Surrogate-model predictions

Within surrogate r2SCAN+rVV10, Pnma Sn2S3(101) on Pnma Sb2S3(101) is found to have a work of separation of 0.3 J m-2. Within surrogate r2SCAN+rVV10, P-4m2 InGaSb2(100) [zincblende (110)] on Fd-3m C(100) is found to have a work of separation of 3.5 J m-2. Cmcm FeAl6(111) on I41/a CaMoO4(112) was studied in surrogate r2SCAN+rVV10 (remark: this method failed a lab check: work of separation), where its work of separation equals 1.1 J m-2. P63/mmc Ru(10-10) on P63/mmc SrCuAs(10-12) was studied in surrogate r2SCAN+rVV10 (remark: this method failed a lab check: work of separation), where its work of separation equals 2.8 J m-2. Fm-3m Cu(110) on I-42d CuInS2(103) was studied in surrogate r2SCAN+rVV10 (remark: this method failed a lab check: work of separation), where its work of separation equals 1.9 J m-2. Within surrogate r2SCAN+rVV10, Pca21 ZrO2(100) on I41/amd TbVO4(110) is found to have a work of separation of 1.4 J m-2. the FePt(001)/Ag2F(10-10) interface was studied in surrogate r2SCAN+rVV10, where its work of separation equals 2.3 J m-2. Within surrogate r2SCAN+rVV10, the Ba3As2O8(0001)/Al5C3N(0001) interface is found to have a work of separation of 0.6 J m-2. Within surrogate r2SCAN+rVV10, the NbSb2(20-1)/Tm2O2S(01-11) interface (remark: this method failed a lab check: work of separation) is found to have a work of separation of 1.1 J m-2. Within surrogate r2SCAN+rVV10, the Al(100)/Hf2S(0001) interface is found to have a work of separation of 3.6 J m-2. Within surrogate r2SCAN+rVV10, the TaAs(001)/ZnTe(110) interface (remark: this method failed a lab check: work of separation) is found to have a work of separation of 2 J m-2. Within surrogate r2SCAN+rVV10, P4/mmm MnPt(001) on Fm-3m BaS(100) (remark: this method failed a lab check: work of separation) is found to have a work of separation of 1 J m-2. Within surrogate r2SCAN+rVV10, the Nb3B4(101)/TlInSe2(100) interface (remark: this method failed a lab check: work of separation) is found to have a work of separation of 1.8 J m-2. Within surrogate r2SCAN+rVV10, Ni(001) in contact with Ga2O3(0001) (corundum structure) (remark: this method failed a lab check: a work of adhesion's change between two substrates) is found to have a work of separation of 1.9 J m-2. the TiSi2(001) [Cmcm]/TbAs(100) interface was studied in surrogate r2SCAN+rVV10, where its work of separation equals 1.3 J m-2. the LaMg3(111)/Mg3Sb2(0001) interface was studied in surrogate r2SCAN+rVV10 (remark: this method failed a lab check: work of separation), where its work of separation equals 1.4 J m-2.